At the ML-DFT-r2SCAN level, SnGe2S6 in C2/c, no. 15 shows a clamped-ion permittivity ε∞ computed with the r2SCAN functional of 5.54.
At the ML-DFT-HSE06 level, KCa3LaY2F16 in Cmcm, no. 63 shows a high-frequency dielectric constant of 2.22.
At the ML-HSE06, on the structure from B3LYP level, Ca2PaN3 in Immm shows a high-frequency dielectric constant (HSE06) of 6.14.
According to ML-PBEsol+U, AgSbO4 in P2_1/c, no. 14 has a high-frequency dielectric constant of 9.8.
At the ML-DFT-HSE06 level, La4O4Se2Te in Amm2, no. 38 shows a high-frequency dielectric constant of 6.87.
At the ML-HSE06, on the structure from r2SCAN level, KMg8UV4O21 in Pca2_1, no. 29 shows a high-frequency dielectric constant (HSE06) of 3.37.
According to ML-r2SCAN and r2SCAN+rVV10, ZnIrSbS2 in Pca21 has a high-frequency dielectric constant of 11.1.
According to ML-r2SCAN+U and HSE06, Sc2MnZrO6 in Fm-3m, no. 225 has a high-frequency dielectric constant of 4.39.
At the ML-DFT-r2SCAN level, Ba3Cu8B4H4O18F2 in Cc shows a high-frequency dielectric constant of 3.87.
According to ML-DFT-HSE06, Mg3Al2ZnSe4S3 in Cmcm, no. 63 has a high-frequency dielectric constant of 4.81.
At the ML-DFT-r2SCAN level, Li2CaTiO4 in I-42m, no. 121 shows a high-frequency dielectric constant of 3.36.
At the ML-DFT-r2SCAN level, BaRaPb2O4 in P2_1/m, no. 11 shows a clamped-ion permittivity ε∞ computed with the r2SCAN functional of 4.71.
According to ML-DFT-HSE06, NiFe2O4 in Ima2, no. 46 has a high-frequency dielectric constant of 5.30.
At the ML-r2SCAN and r2SCAN+rVV10 level, PbFCl-type CaHBr shows a high-frequency dielectric constant of 3.71.
At the ML-DFT-r2SCAN level, Ba3Sr2V4O15 in C2, no. 5 shows a clamped-ion permittivity ε∞ computed with the r2SCAN functional of 3.46.
At the ML-DFT-HSE06 level, AlGe2As in I-42d, no. 122 shows a high-frequency dielectric constant of 12.4.